Surrogate-model predictions

compound	functional	remark	result
LaSeF (10-12) covered by rhombohedral MoS₂ (0001)	ML-predicted r2SCAN+rVV10	-	work per unit area to separate the interface into two free surfaces 0.44 J/m2
Au (110) covered by VB (010)	ML-predicted r2SCAN+rVV10	-	work per unit area to separate the interface into two free surfaces 3.84 J/m2
P-6m2 NbN(10-10) on Pa-3 ZnSe2(100)	ML-predicted r2SCAN+rVV10	this method failed a lab check: work of separation	work per unit area to separate the interface into two free surfaces 0.37 J/m2
In (110) covered by TaAs₂ (10-1)	ML-predicted r2SCAN+rVV10	-	work per unit area to separate the interface into two free surfaces 1.05 J/m2
P4/mmm FePt(100) on Fd-3m YIr2(111)	ML-predicted r2SCAN+rVV10	-	work per unit area to separate the interface into two free surfaces 3.71 J/m2
Y (0001)/NbC (110) interface	ML-predicted r2SCAN+rVV10	this method has passed no lab check, and failed one on pairs that react	reversible work per unit area to separate the interface into two free surfaces 4.31 J/m2
RuAl₂ (101) covered by TiSe (10-10)	ML-predicted r2SCAN+rVV10	this method failed a lab check: work of separation	work per unit area to separate the interface into two free surfaces 1.75 J/m2
AgAlO₂ (10-10) covered by RbErS₂ (10-14)	ML-predicted r2SCAN+rVV10	-	work per unit area to separate the interface into two free surfaces 0.74 J/m2